Estimates from a network trained on simulations for real and hypothetical materials.

Compound	Functional	Grain boundary segregation free energy [eV]
technetium in titanium at 550 K	ML-r2SCAN	-0.4
calcium in copper at 450 K	ML-r2SCAN	-1.4
chromium in silver at 400 K	ML-r2SCAN	0.0
lanthanum in cobalt at 600 K	ML-r2SCAN	-2.0
magnesium in ruthenium at 400 K	ML-r2SCAN	-0.6
manganese in gold at 650 K	ML-r2SCAN	0.0
bromine in platinum at 900 K	ML-r2SCAN	-0.9
yttrium in copper at 700 K	ML-r2SCAN	-1.4
hydrogen in cobalt at 400 K	ML-r2SCAN	-0.3
gallium in aluminum at 900 K	ML-r2SCAN	-0.2
lithium in titanium at 900 K	ML-r2SCAN	-0.2
beryllium in hexagonal close-packed cobalt at 450 K	ML-r2SCAN	-0.3
boron in molybdenum at 550 K	ML-r2SCAN	-3.0
Ga in Co at 400 K	ML-r2SCAN	-0.2
potassium in tantalum at 750 K	ML-r2SCAN	-1.7
germanium in copper at 500 K	ML-r2SCAN	-0.4